ML estimates for possibly hypothetical materials:

[ML-r2SCAN meta-GGA] Ti₃Ga₄GeO₁₆ [Cmmm, No. 65]: Young's modulus = 281 GPa
[ML-r2SCAN meta-GGA] intermetallic Mg₂PdAu₂ [Ibam, No. 72]: resistivity times mean free path along best axis = 12.4 ×10⁻¹⁶ Ω m²